Approximate values from a learned model for real and hypothetical materials (not calculations).

According to ML-r²SCAN, Zr$_{3}$ZnSi$_{3}$Ru [Fd$\bar{3}$m, no. 227] has a daylight through a 10 nm film of 22.8 %. At the ML-r²SCAN level, GdIn$_{6}$Cu$_{5}$Si$_{3}$Pt$_{15}$ [I$\bar{4}$2m, no. 121] shows a daylight through a 10 nm film of 24.7 %. At the ML-r²SCAN level, TaNi$_{5}$Au$_{4}$ [P4/mmm, no. 123] shows a daylight through a 10 nm film of 24.9 %. At the ML-r²SCAN level, Ag2Ir4CuPb3 [P-4m2] shows a daylight through a 10 nm film of 23.2 %. According to ML-r²SCAN, MgPd$_{7}$Zn$_{2}$ [I4/mmm, no. 139] has a daylight through a 10 nm film of 24.1 %. According to ML-r²SCAN, Mn$_{5}$PdPt$_{4}$ [P4/m, no. 83] has a daylight through a 10 nm film of 11.0 %. According to ML-r²SCAN, Ti2VIn [P4/mmm] has a daylight through a 10 nm film of 19.2 %. At the ML-r²SCAN level, La$_{2}$Ni$_{3}$PdSn$_{4}$ [P$\bar{4}$m2, no. 115] shows a daylight through a 10 nm film of 36.5 %. At the ML-r²SCAN level, Zr$_{8}$Zn$_{9}$CdCu$_{8}$ [Cm, no. 8] shows a daylight through a 10 nm film of 23.1 %. According to ML-r²SCAN, Y2PdSi7 [P-4m2] has a daylight through a 10 nm film of 17.6 %. At the ML-r²SCAN level, Pt$_{7}$InGa$_{2}$Sn$_{2}$ [I4/mmm, no. 139] shows a daylight through a 10 nm film of 22.5 %. At the ML-r²SCAN level, Ca2Ir4CuGa3 [P-4m2] shows a daylight through a 10 nm film of 22.4 %. According to ML-r²SCAN, V$_{18}$Re$_{4}$W [R$\bar{3}$m, no. 166] has a daylight through a 10 nm film of 13.3 %. At the ML-r²SCAN level, Sr$_{3}$AgCu [Pmmn, no. 59] shows a daylight through a 10 nm film of 52.6 %. According to ML-r²SCAN, V2SbAu [P4mm] has a daylight through a 10 nm film of 18.8 %. At the ML-r²SCAN level, V$_{2}$TiAg [P4/mmm, no. 123] shows a daylight through a 10 nm film of 18.0 %. At the ML-r²SCAN level, VIr$_{3}$Ru [Pmm2, no. 25] shows a daylight through a 10 nm film of 7.73 %. At the ML-r2SCAN+rVV10 level, HgAs$_{2}$ [C2/m, no. 12] shows a daylight through a 10 nm film of 26.6 %. At the ML-r²SCAN level, MnZnCuGa [F$\bar{4}$3m, no. 216] shows a daylight through a 10 nm film of 27.8 %. At the ML-r²SCAN level, La$_{2}$AuAl$_{3}$ [P6$_{3}$/mmc, no. 194] shows a daylight through a 10 nm film of 17.2 %. According to ML-r²SCAN, La$_{2}$Rh$_{4}$ZnAl$_{3}$ [P$\bar{4}$m2, no. 115] has a daylight through a 10 nm film of 22.4 %. According to ML-r²SCAN, Cu$_{2}$PtAu$_{3}$B$_{4}$ [P$\bar{4}$m2, no. 115] has a daylight through a 10 nm film of 28.0 %. According to ML-r²SCAN, AgRh5Se5 [P42/mnm] has a daylight through a 10 nm film of 23.2 %. According to ML-r²SCAN, Ti$_{2}$PdZn$_{9}$ [P4/mmm, no. 123] has a daylight through a 10 nm film of 27.2 %. According to ML-r2SCAN+rVV10, Y$_{4}$NiTe$_{2}$Se [P2/m, no. 10] has a daylight through a 10 nm film of 50.7 %. According to ML-r²SCAN, Y10AlZn24Ag5 [P2/m] has a daylight through a 10 nm film of 28.3 %. At the ML-r²SCAN level, Pt$_{8}$Al$_{2}$Si [C2/m, no. 12] shows a daylight through a 10 nm film of 21.9 %. At the ML-r²SCAN level, AlIrPb$_{4}$ [Pmma, no. 51] shows a daylight through a 10 nm film of 18.2 %. At the ML-r²SCAN level, La$_{4}$RhIn$_{12}$ [Im$\bar{3}$m, no. 229] shows a daylight through a 10 nm film of 20.0 %. According to ML-r²SCAN, RuPdAl$_{2}$ [P4/mmm, no. 123] has a daylight through a 10 nm film of 31.4 %. According to ML-r²SCAN, Sc$_{2}$NiAu [Fm$\bar{3}$m, no. 225] has a daylight through a 10 nm film of 45.2 %. According to ML-r²SCAN, La$_{2}$Ru$_{2}$Rh$_{3}$B$_{4}$ [Fmmm, no. 69] has a daylight through a 10 nm film of 26.5 %.